Estimated by a model fitted to DFT

When a film of hexagonal Ti2AlC (0001) on cubic Cu3Au (100) is calculated with ML-estimated r²SCAN+rVV10, the ideal work of separation is 4.4 J m-2.